Surrogate-model predictions

La2O3 [P-3m1, trigonal], interstitial Ta diffusion, hexagonal, q=+1 by estimated r2SCAN meta-GGA -> migration barrier 1.4 eV
Al2O3 [C2/m], P migration by the interstitial mechanism, θ-phase, charge +1 by ML-r2SCAN meta-GGA -> migration barrier 0.64 eV
ceria (CeO2) [Fm-3m], C on Ce's site next to Si on Ce's site by estimated HSE06 hybrid DFT (remark: shallow levels aren't counted) -> (+3/+2) charge transition level above the VBM 0.63 eV
WSe2 [P63/mmc, hexagonal], interstitial Si diffusion, bulk 2H, q=0 by ML-predicted r2SCAN meta-GGA -> migration barrier 1.22 eV
monoclinic HfO2 [P21/c, monoclinic], F_O-La_Hf by ML-HSE06 hybrid DFT (remark: shallow levels aren't counted) -> (0/-2) charge transition level above the VBM 5.6 eV
GaSb, Ge_Ga-Sc_Ga by estimated HSE06 hybrid DFT -> association energy (Fermi level at the conduction band minimum, energy cost of separating the pair) 0.02 eV
4H-SiC, Mg_Si-O_Si by ML-predicted HSE06 hybrid DFT -> association energy ((Mg_Si-O_Si)[-1] formed from Mg_Si[-2] + O_Si[+1], energy cost of separating the pair) 1.79 eV
BN [F-43m], Nb on B's site next to interstitial Cl by ML-estimated HSE06 hybrid DFT -> association energy ((Nb_B-Cl_i)[-1] formed from Nb_B[0] + Cl_i[-1], energy cost of separating the pair) 1.97 eV
m-ZrO2, I_O-Li_Zr by estimated HSE06 hybrid DFT -> association energy ((I_O-Li_Zr)[-2] formed from I_O[+1] + Li_Zr[-3], energy cost of separating the pair) 2.28 eV
wurtzite AlN [P63mc], Hf on Al's site next to Mn on Al's site by ML-predicted HSE06 hybrid DFT (remark: shallow levels aren't counted) -> (+1/0) charge transition level above the VBM 1.75 eV
wurtzite BeO, Si_Be-Li_i by ML-predicted HSE06 hybrid DFT (remark: shallow levels aren't counted) -> (+1/-1) charge transition level above the VBM 7.36 eV
beta-Ga2O3 [C2/m, monoclinic], As_O-N_O by estimated HSE06 hybrid DFT (remark: shallow levels aren't counted) -> (+5/+4) charge transition level above the VBM 0.28 eV
C [Fd-3m], interstitial N next to interstitial N by ML-predicted HSE06 hybrid DFT -> association energy ((N_i-N_i)[0] formed from N_i[0] + N_i[0], energy cost of separating the pair) 4.15 eV
wurtzite GaN [P63mc], Re on Ga's site next to interstitial Mn by estimated HSE06 hybrid DFT (remark: shallow levels aren't counted) -> (+5/+4) charge transition level above the VBM 0.21 eV
Cu2O [Pn-3m], W migration by the interstitial mechanism, cuprite, charge +3 by ML-estimated r2SCAN meta-GGA -> migration barrier 1.03 eV
low quartz (SiO2), Sb_Si-Cu_i by ML-estimated HSE06 hybrid DFT -> association energy ((Sb_Si-Cu_i)[0] formed from Sb_Si[-1] + Cu_i[+1], energy cost of separating the pair) 2.16 eV
Ge, interstitial Pd diffusion, q=+1 by surrogate HSE06 hybrid DFT -> migration barrier 0.14 eV
YOF [R-3m, rhombohedral], interstitial C diffusion, rhombohedral, q=+2 by ML-estimated r2SCAN meta-GGA -> migration barrier 1.19 eV
ZnGaInO4 [P2/m, monoclinic], Mn_Zn-V_Zn, compositionally ordered alloy by ML-HSE06 hybrid DFT -> association energy ((Mn_Zn-V_Zn)[0] formed from Mn_Zn[0] + V_Zn[0], energy cost of separating the pair) 1.08 eV
CdTe, Cd-vacancy-assisted migration of Cd-site Hf, q=0 by surrogate HSE06 hybrid DFT -> migration barrier 1.38 eV
ordered Hf0.5Zr0.5O2 [Pc, monoclinic], Mg_Zr-O_i, compositionally ordered alloy by ML-HSE06 hybrid DFT (remark: shallow levels aren't counted) -> (-2/-4) charge transition level above the VBM 2.62 eV
tetragonal GeO2, Be_Ge-La_Ge by ML-HSE06 hybrid DFT -> association energy ((Be_Ge-La_Ge)[+1] formed from Be_Ge[0] + La_Ge[+1], energy cost of separating the pair) 2.27 eV
rhombohedral AlLaO3, Be_La-Li_La by ML-estimated HSE06 hybrid DFT -> association energy ((Be_La-Li_La)[+2] formed from Be_La[+1] + Li_La[+1], energy cost of separating the pair) 1.06 eV
Si, N_i-Ni_i by estimated HSE06 hybrid DFT (remark: shallow levels aren't counted) -> (0/-1) charge transition level below the CBM 0.38 eV
ZnO, Sn_Zn-F_i by ML-HSE06 hybrid DFT -> association energy ((Sn_Zn-F_i)[+1] formed from Sn_Zn[+2] + F_i[-1], energy cost of separating the pair) 1.2 eV
HfSiO4 [I41/amd, tetragonal], La_Hf-Sn_Si by ML-HSE06 hybrid DFT (remark: shallow levels aren't counted) -> (+1/0) charge transition level above the VBM 0.25 eV
cubic Y2O3 [Ia-3, cubic], Cl_O-Be_i by ML-HSE06 hybrid DFT (remark: shallow levels aren't counted) -> (0/-1) charge transition level below the CBM 0.39 eV
BAs [F-43m, cubic], B-vacancy-assisted migration of B-site Cu, zinc-blende, q=-1 by estimated r2SCAN meta-GGA -> migration barrier 3.52 eV
zinc-blende AlAs [F-43m], interstitial Fe next to interstitial K by ML-HSE06 hybrid DFT -> association energy (neutral defects, energy cost of separating the pair) 0.18 eV
cassiterite (SnO2), B_Sn-Cl_O by estimated HSE06 hybrid DFT (remark: shallow levels aren't counted) -> (+1/0) charge transition level above the VBM 0.77 eV
MgO, Se on the O site next to the vanadium interstitial by surrogate HSE06 hybrid DFT -> association energy (Fermi level at the conduction band minimum, energy cost of separating the pair) 0.49 eV
2H-MoS2 [P63/mmc, hexagonal], Al_Mo-V_Mo by estimated HSE06 hybrid DFT -> association energy (Fermi level in the middle of the gap, energy cost of separating the pair) 0.7 eV